| crystal | space group | system | theory | remark | result |
|---|---|---|---|---|---|
| ScZn3N3 | Pnma, no. 62 | - | ML-r²SCAN | - | bulk modulus 153 GPa |
| BAgO2 | P-4, no. 81 | calculated at 300 K | ML-r²SCAN | - | isotopically pure lattice thermal conductivity 4.2 W/(m K) |
| P21/m Nb2Se3(10-1) on P63/mmc InGaO3(0001) | - | - | ML-r2SCAN+rVV10 with HSE06 band edges | this method failed a lab check | electron barrier -0.18 eV |
| LiHgScSe3 | Cc | - | ML-r²SCAN | - | electronic permittivity by r2SCAN 7.40 |